Rough figures, taken from calculations and perturbed at random

formula, symmetry, case, method, remark, result
zinc-blende GaAs, F-43m, vacancy of As next to a vacancy of Ga, approximate HSE06, v_As can rearrange into a lower defect; v_Ga can rearrange into a lower defect, complex binding energy with E_F at the conduction band's bottom 0.74 eV
monoclinic HfO2, -, Lu_Hf-W_Hf complex, approximate HSE06, -, +1/0 ionization level above the VBM 2.91 eV
2H-AlN, -, Mg on the Al sublattice and an empty N lattice site side by side, approximate HSE06, -, +1/0 level relative to the VBM 1.26 eV
HfZrO4, Pc, "F substituting for O and a vacancy on the O sublattice side by side, an ordered alloy", approximate HSE06, -, stabilization energy of the pair in F_O(+1) + v_O(+2) → F_O–v_O(+3) -0.18 eV
alpha-quartz SiO2, P3221, Al replacing a Si atom next to Hf replacing a Si atom, approximate HSE06, the host may rearrange around Al_Si–Hf_Si(+1), transition level above valence band (+1/0) 0.11 eV
hexagonal GaN, -, complex of Fe at a Ga site and a Mg_Ga substitution, approximate HSE06, -, binding energy with the Fermi level at the conduction band's bottom -0.24 eV
α-Al2O3, -, Ga_Al-Ge_Al complex, approximate HSE06, -, +1/-1 thermodynamic level (from VBM) 5.54 eV
silicon, -, B on Si's site next to Ga on Si's site, approximate HSE06, -, association energy for B_Si(-1) + Ga_Si(-1) + 2 h⁺ → B_Si–Ga_Si(0) 0.17 eV
zinc-blende SiGe, -, "arsenic in place of one silicon atom paired with substitutional arsenic on the silicon sublattice, an ordered alloy", approximate HSE06, As_Si–As_Si(+2) can rearrange into a lower defect; As_Si–As_Si can rearrange into a lower defect, "energy lowering upon pairing, As_Si(+1) + As_Si(+1) → As_Si–As_Si(+2) -0.22 eV"
β-Ga2O3, -, Zn-on-Ga substitution in the first coordination shell of one Al atom in place of a host Ga atom, approximate HSE06, -, thermodynamic +1/0 level above the valence band 0.82 eV
monoclinic ZrO2, P21/c, Sc occupying one Zr site next to Nb substituting for Zr, approximate HSE06, -, binding energy of the -1 complex 0.07 eV
4H-silicon carbide, -, vanadium-for-Si substitution complexed with a C vacancy, approximate HSE06, -, binding energy (positive if they attract) (vanadium_Si(-1) + v_C(-1) → vanadium_Si–v_C(-2)) 2.52 eV